Estimates, from a fitted model

For each compound: ML-estimated refractive index; ML-estimated average volume per atom [Å³ per atom]; ML-estimated melting point [K]; ML-estimated energy gap [electron-volts]; ML-estimated thermal conductivity [W/(cm K)]
Cr2O2.75S0.25: 2.52 10.18 2156 2.55 0.072
tetragonal Rb2CuH4O2F4 (space group #136): 1.46 12.94 632 3.57 0.011
Tl2Ni0.4Mg0.6S2O14H12: 1.60 10.97 601 4.61 0.008
NdP2BiO8 (space group I41/amd): 1.89 13.26 1529 4.52 0.020